Estimated by a model fitted to DFT

With ML-HSE, we obtain for the F(i)-Sc(C) complex in 4H-silicon carbide (space group No. 186) a binding energy (positive if they attract) (Sc_C(+1) + F_i(+1) → Sc_C–F_i(+2)) of 1.97 eV.

Calculations on a vacancy of O next to interstitial Na in HfO2 (space group Pca21) with ML-predicted HSE yield a binding energy (positive if they attract) (v_O(0) + Na_i(+1) → v_O–Na_i(+1)) of 0.57 eV.